A fitted model's guesses for possibly hypothetical materials (not calculations).

Calculations on CdSe (P42nm) with ML-r2SCAN+rVV10 yield a formation energy from the elements of -0.67 eV atom⁻¹. With ML-r²SCAN, we obtain for Sn2Ga6Sr3Ba2Sb9 (P1, triclinic) a formation energy from the elements of -0.60 eV atom⁻¹.